| compound | theory | remark | result |
|---|---|---|---|
| Si₁₋ₓGeₓ (x = 0.75)/Si₁₋ₓSnₓ (x = 0.09375) heterostructure, (001) orientation, at the in-plane lattice constant of Ge | ML-HSE06 + SOC | this method failed a lab check | CBM of Si₀.₉₀₆₂₅Sn₀.₀₉₃₇₅ relative to Si₀.₂₅Ge₀.₇₅ -0.49 eV |
| Cu₃Ta gate electrode on amorphous HfO₂ | ML-r2SCAN | a learned potential made the glass | rigid work of separation 1.54 J/m^2 |